ML estimates for materials that may not exist (not simulated directly):

According to ML-r2SCAN+rVV10, the titanium monoboride (210) (FeB structure)/zinc(0001) interface (remark: this method failed a lab check) has a work of separation of 2.56 J/m².